Estimates, from a fitted model

# ML-estimated band gap [electron volts]; ML-estimated highest phonon frequency [cm⁻¹]; ML-estimated Young's modulus [GPa]
TiCd₃(TeCl₃)₂, 2.24 340 30
H₅C₅ClO, 3.95 3300 12
Na₂RuP₂O₈, 1.92 1200 73
Li₂CdSi₀.₉Ge₀.₁S₄, 3.58 540 49
SrHgGeSe3.9S0.1, 2.36 320 43
CdGa₄As₄Se, 1.29 280 90
Sm₀.₀₅Gd₀.₉₅ScS₃ [Pnma], 2.07 360 90
Sb₂Se₀.₄₁S₂.₅₉, 1.48 320 40